ML-r²SCAN+U predicts that triclinic Ba4Co3NbO12 (space group P1) has a ZPE of 63 meV per atom.